Q: What does ML-DFT-r2SCAN give for tetragonal LaRuOsSi2 in I-4m2, tetragonal?
A: The least unscreened plasma energy over polarisations is 3.53 eV.

Task: estimate the ML-DFT-r2SCAN result for tetragonal La2Cu2Al3 in I-4, tetragonal.
Answer: least unscreened plasma energy over polarisations 2.43 eV

Task: estimate the ML-DFT-r2SCAN result for tetragonal Y5Zn4In in P4/mmm, tetragonal.
Answer: least unscreened plasma energy over polarisations 3.03 eV

Task: estimate the ML-DFT-r2SCAN result for tetragonal CaAu2GaSn in I4mm, tetragonal.
Answer: least unscreened plasma energy over polarisations 5.79 eV

Q: What does ML-DFT-r2SCAN give for monoclinic In8Rh2Sc in C2/m, monoclinic?
A: The least unscreened plasma energy over polarisations is 3.34 eV.

Q: What does ML-DFT-r2SCAN give for Sc2Ni21Sn7Sb in P-3m1?
A: The least unscreened plasma energy over polarisations is 2.11 eV.

Task: estimate the ML-DFT-r2SCAN result for orthorhombic Ca6Cu2Ag in Immm, orthorhombic.
Answer: least unscreened plasma energy over polarisations 2.46 eV

Task: estimate the ML-r2SCAN+rVV10 result for TbTmSb2Te3F in C2/m.
Answer: least unscreened plasma energy over polarisations 0.59 eV

Task: estimate the ML-DFT-r2SCAN result for hexagonal BaPd3CuB in P6/mmm, hexagonal.
Answer: least unscreened plasma energy over polarisations 2.57 eV

Q: What does ML-DFT-r2SCAN give for Y3GeIr2 in Imm2?
A: The least unscreened plasma energy over polarisations is 2.17 eV.

Q: What does ML-DFT-r2SCAN give for Pu2Sc9TiC3N3 in P-3m1?
A: The least unscreened plasma energy over polarisations is 0.63 eV.

Q: What does ML-DFT-r2SCAN give for orthorhombic Pd5Ni2Al in Pbam, orthorhombic?
A: The least unscreened plasma energy over polarisations is 3.60 eV.

Task: estimate the ML-DFT-r2SCAN result for LaNiSn in P63/mmc.
Answer: least unscreened plasma energy over polarisations 2.93 eV

Task: estimate the ML-DFT-r2SCAN result for orthorhombic Ta5Cr5Ga2Bi12 in Cmmm, orthorhombic.
Answer: least unscreened plasma energy over polarisations 1.32 eV

Q: What does ML-DFT-r2SCAN give for orthorhombic CaTi2Pr2Co3 in Amm2, orthorhombic?
A: The least unscreened plasma energy over polarisations is 1.61 eV.

Q: What does ML-r2SCAN+rVV10 give for Ba4POW in Cmcm?
A: The least unscreened plasma energy over polarisations is 1.18 eV.

Q: What does ML-DFT-r2SCAN give for orthorhombic Sr6Cr5In in Cmmm, orthorhombic?
A: The least unscreened plasma energy over polarisations is 1.59 eV.

Task: estimate the ML-DFT-r2SCAN result for rhombohedral CsBa2Pd2Si15 in R-3m, rhombohedral.
Answer: least unscreened plasma energy over polarisations 1.50 eV

Q: What does ML-DFT-r2SCAN give for TiSnCu2 in I4/mmm?
A: The least unscreened plasma energy over polarisations is 2.96 eV.

Q: What does ML-r2SCAN+rVV10 give for Ti3Au2 in Immm?
A: The least unscreened plasma energy over polarisations is 2.26 eV.

Q: What does ML-DFT-r2SCAN give for CaV4Mn5 in P4/mmm?
A: The least unscreened plasma energy over polarisations is 1.35 eV.

Task: estimate the ML-DFT-r2SCAN result for CrAg4 in C2/m.
Answer: least unscreened plasma energy over polarisations 4.93 eV

Q: What does ML-DFT-r2SCAN give for Sn2In in P-62m?
A: The least unscreened plasma energy over polarisations is 7.49 eV.

Task: estimate the ML-DFT-r2SCAN result for monoclinic TiRu4Au3 in C2, monoclinic.
Answer: least unscreened plasma energy over polarisations 2.92 eV